Al3Sc(111)/Ta2O5(100)
functional: ML-r2SCAN+rVV10
remark: this method failed a lab check
reversible work per unit area to separate the interface into two free surfaces: 1.19 J/m^2

single-layer HfS2 in contact with ZrSiS
functional: ML-r2SCAN+rVV10
energy per unit area to separate the interface into unrelaxed slabs: 0.26 J/m^2

a-Al-Si-Sr-O (cation ratio Al:Si:Sr = 47:46:7)
functional: an ML model of a learned potential
mass per unit volume: 2.63 g cm⁻³

amorphous Hf81Zr12Ba7 oxide
functional: ML-r2SCAN+rVV10
remark: a learned potential made the glass
E_form: -3.72 eV per atom

triclinic DyH25C30N4O15 (P-1), Va_{C}× defect, C-rich
functional: ML-r2SCAN
defect formation energy: 0.31 eV

VO2Cl (P4/n), (100) surface
functional: ML-r2SCAN
valence band maximum below the vacuum level: 8.33 eV

orthorhombic GaMg6Ge2(103) slab (Immm)
functional: ML-r2SCAN
hydrogen adsorption energy calculated with the r²SCAN functional: -0.23 eV

Ti8MnGe2 (Immm)
functional: ML-r2SCAN
plasma frequency ωp: 1.80 eV

a-Hf-Al-Sr-O (cation ratio Hf:Al:Sr = 64:22:14)
functional: ML-r2SCAN+rVV10
remark: a learned potential made the glass
Young's modulus (Y): 128 GPa

YGe on GaAs(110)
functional: ML-r2SCAN
interfacial energy σ: -0.49 J/m^2

rhombohedral HfY2CaSe6 (R3)
functional: ML-r2SCAN+rVV10
remark: without LO-TO splitting
top zone-centre optical mode: 236 cm^-1

cubic Re3Nb9N5 (Fd-3m)
functional: ML-PBEsol
bulk modulus K: 298 GPa